Estimated by a model fitted to DFT

## BaTe2 (101) covered by MnAs (10-10)
ML-r2SCAN+rVV10 results
remark: this method failed a lab check: work of separation
work of separation: 1.05 J/m²

## MoGe2 (001) covered by Sc3InN (110)
ML-r2SCAN+rVV10 results
work of separation: 2.99 J/m²

## WB2 (0001) covered by Ru (0001)
ML-r2SCAN+rVV10 results
work of separation: 5.9 J/m²

## IrO2 (110) covered by Ta2Se (001)
ML-r2SCAN+rVV10 results
work of separation: 0.73 J/m²

## Fm-3m Ag(111) on I-42d CuGaSe2(110)
ML-r2SCAN+rVV10 results
remark: this method failed a lab check: work of separation
work of separation: 0.96 J/m²

## tetragonal BaTiO3 (100) covered by Ni3Si (100)
ML-r2SCAN+rVV10 results
remark: this method failed a lab check: work of separation
work of separation: 2.49 J/m²

## MgSiAs2 (101) covered by Cu2CdSiTe4 (001)
ML-r2SCAN+rVV10 results
work of separation: 0.78 J/m²

## Ba3SiO5 (110) covered by InI (010)
ML-r2SCAN+rVV10 results
work of separation: 0.87 J/m²

## Mg3Sb2 (10-11) covered by PtTe (0001)
ML-r2SCAN+rVV10 results
remark: this method failed a lab check: work of separation
work of separation: 0.5 J/m²

## Ce(001) on MoSi2(110) (molybdenum disilicide structure)
ML-r2SCAN+rVV10 results
remark: this method has passed no lab check, and failed one on pairs that react
work of separation: 2.93 J/m²

## MgIn2S4 (100) covered by TiAlN2 (001) [rock salt (100)]
ML-r2SCAN+rVV10 results
remark: this method failed a lab check: work of separation
work of separation: 1.33 J/m²

## Ba2In2O5 (100) covered by SrCuAs (10-10)
ML-r2SCAN+rVV10 results
work of separation: 1.69 J/m²